BiB2Se6 in P2/c by ML-DFT-HSE06 -> estimated direct gap E_g^dir 1.45 eV